Compound  Symmetry  Functional  Remark  Result
C19F20Si  C2/m  ML-r2SCAN+rVV10  -  average electron effective mass 3.5 m_e
(11-22) La9Si7MoRh3 surface  P6_3/mmc, #194  ML-r2SCAN+rVV10  -  work function Φ 3.04 eV
Si31Te16Se53 glass  -  ML-r2SCAN+rVV10  a learned potential made the glass  formation energy relative to the pure elements -0.29 eV/atom
Mn3S5(SH)  Cm  ML-r2SCAN+U  -  effective hole mass 1.22 m_e
Ge0.82Y0.18O1.586N0.216 glass  -  an ML model of a learned potential  -  density 3.98 g/cm3
LiBa2AlTe3 (lithium barium aluminum telluride)  P6_3mc, #186  ML-r2SCAN+rVV10  -  formation energy from the elements -1.44 eV/atom
Ba2La2Te5 (barium lanthanum telluride)  Cmce, #64  ML-r2SCAN+rVV10  without LO-TO splitting  highest optical phonon frequency at Γ 148 cm^-1
66.3HfO2-30.1ZrO2-3.6Nb2O5 glass (mol%)  -  ML-r2SCAN+rVV10  a learned potential made the glass  formation energy relative to the pure elements -3.65 eV/atom